Surrogate-model predictions

Q: What does estimated r2SCAN+rVV10 give for a cubic Laves phase HfMo$_{2}$(111)/orthorhombic platinum silicide (100) stack?
A: The work of separation (WoS) is 4.62 J m-2.

Q: What does estimated r2SCAN+rVV10 give for a cubic Laves phase YNi$_{2}$(111)/monoclinic Cu$_{6}$Sn$_{5}$(110) stack?
A: The work of separation (WoS) is 3.03 J m-2.

Q: What does estimated r2SCAN+rVV10 give for a tetragonal yttrium disilicide (001)/cubic LaRh$_{2}$(110) stack?
A: The work of separation (WoS) is 3.7 J m-2.

Q: What does estimated r2SCAN+rVV10 give for a tetragonal TaRu(101)/chalcopyrite-type zinc tin antimonide (110) stack (remark: this method failed a lab check: work of separation)?
A: The work of separation (WoS) is 2.3 J m-2.

Q: What does estimated r2SCAN+rVV10 give for P4/mmm TiAl(110) on P6/mmm YSi2(11-20)?
A: The work of separation (WoS) is 2.35 J m-2.

Task: estimate the estimated r2SCAN+rVV10 result for an orthorhombic CaAg(111)/orthorhombic indium monosulfide (100) stack (remark: this method failed a lab check: work of separation).
Answer: work of separation (WoS) 1.54 J m-2

Task: estimate the estimated r2SCAN+rVV10 result for a body-centered cubic lithium(100)/face-centered cubic palladium(111) stack.
Answer: work of separation (WoS) 3.05 J m-2

Task: estimate the estimated r2SCAN+rVV10 result for a tetragonal tantalum phosphide (103)/bcc chromium(110) stack.
Answer: work of separation (WoS) 3.64 J m-2

Task: estimate the estimated r2SCAN+rVV10 result for a tetragonal lanthanum oxychloride (001)/NaCl-type lithium hydride (100) stack.
Answer: work of separation (WoS) 0.23 J m-2

Task: estimate the estimated r2SCAN+rVV10 result for a cubic TiRu(110)/orthorhombic tungsten ditelluride (001) stack.
Answer: work of separation (WoS) 1.79 J m-2

Q: What does estimated r2SCAN+rVV10 give for a tin selenide (111) (Cmcm)/rhombohedral thallium(I) oxide (0001) stack?
A: The work of separation (WoS) is 0.38 J m-2.

Task: estimate the estimated r2SCAN+rVV10 result for a delafossite PtCoO$_{2}$(01$\bar{1}$2)/orthorhombic divanadium carbide (111) stack.
Answer: work of separation (WoS) 3.65 J m-2

Task: estimate the estimated r2SCAN+rVV10 result for P63/mmc Cd(0001) on 4H SiC(10-10) (remark: this method failed a lab check: work of separation).
Answer: work of separation (WoS) 1.85 J m-2

Q: What does estimated r2SCAN+rVV10 give for an orthorhombic phosphorus(010)/cubic rubidium auride oxide (110) stack?
A: The work of separation (WoS) is 0.39 J m-2.

Task: estimate the estimated r2SCAN+rVV10 result for a hexagonal LiPd(10$\bar{1}$0)/orthorhombic Pd$_{3}$B(001) stack.
Answer: work of separation (WoS) 2.94 J m-2

Q: What does estimated r2SCAN+rVV10 give for a hexagonal carbon(0001)/cubic scandium monosulfide (100) stack?
A: The work of separation (WoS) is 0.38 J m-2.

Q: What does estimated r2SCAN+rVV10 give for a film of ScAlN2(010) [wurtzite (10-10)] on RbLaS2(10-11)?
A: The work of separation (WoS) is 1.13 J m-2.

Q: What does estimated r2SCAN+rVV10 give for a NaCl-type indium monotelluride (100)/monoclinic arsenic trisulfide (010) stack (remark: this method failed a lab check: work of separation)?
A: The work of separation (WoS) is 0.31 J m-2.

Task: estimate the estimated r2SCAN+rVV10 result for gold(111) bonded to yttrium monosilicide (010) (remark: this method has passed no lab check, and failed one on pairs that react).
Answer: interfacial cleavage energy 2.52 J m-2

Q: What does estimated r2SCAN+rVV10 give for a hexagonal Ru$_{7}$B$_{3}$(10$\bar{1}$0)/monoclinic Gd$_{3}$BiO$_{3}$(001) stack (remark: this method failed a lab check: work of separation)?
A: The work of separation (WoS) is 2.25 J m-2.

Task: estimate the estimated r2SCAN+rVV10 result for an orthorhombic hafnium disilicide (021)/orthorhombic V$_{2}$MoO$_{8}$(010) stack (remark: this method failed a lab check: work of separation).
Answer: work of separation (WoS) 2.17 J m-2

Task: estimate the estimated r2SCAN+rVV10 result for a tetragonal lead titanate (210)/cubic copper(I) iodide (100) stack.
Answer: work of separation (WoS) 0.77 J m-2

Q: What does estimated r2SCAN+rVV10 give for a cubic iron(100)/cubic V$_{3}$Sb(111) stack?
A: The work of separation (WoS) is 4.51 J m-2.

Q: What does estimated r2SCAN+rVV10 give for a hexagonal actinium chloride (10$\bar{1}$0)/rhombohedral scandium borate (10$\bar{1}$4) stack?
A: The work of separation (WoS) is 0.83 J m-2.

Task: estimate the estimated r2SCAN+rVV10 result for an orthorhombic TaNi$_{3}$(001)/anti-ThCr2Si2-type La$_{2}$BiO$_{2}$(101) stack.
Answer: work of separation (WoS) 2.02 J m-2

Task: estimate the estimated r2SCAN+rVV10 result for P6/mmm YCu5(0001) on I41/amd Sn(110).
Answer: work of separation (WoS) 2.33 J m-2

Task: estimate the estimated r2SCAN+rVV10 result for CuPd(110) bonded to calcium fluoride (111) (remark: this method failed a lab check: a work of adhesion's change between two substrates).
Answer: interfacial cleavage energy 0.53 J m-2

Task: estimate the estimated r2SCAN+rVV10 result for iron(110) bonded to CoO-terminated PtCoO$_{2}$(01$\bar{1}$1) (remark: this method has passed no lab check, and failed one on pairs that react).
Answer: interfacial cleavage energy 3.23 J m-2

Task: estimate the estimated r2SCAN+rVV10 result for a monoclinic Sb$_{2}$AsS$_{2}$(20$\bar{1}$)/monoclinic gallium telluride (20$\bar{1}$) stack.
Answer: work of separation (WoS) 0.31 J m-2

Task: estimate the estimated r2SCAN+rVV10 result for R-3m SrUO4(01-12) on R-3m AgScO2(01-12).
Answer: work of separation (WoS) 0.94 J m-2

Task: estimate the estimated r2SCAN+rVV10 result for P4/nmm Ta2Se(001) on I-4 Cu2ZnSnS4(100) (remark: this method failed a lab check: work of separation).
Answer: work of separation (WoS) 0.24 J m-2

Task: estimate the estimated r2SCAN+rVV10 result for a tetragonal dihafnium silicide (101)/orthorhombic zirconium monosilicide (111) stack.
Answer: work of separation (WoS) 4.14 J m-2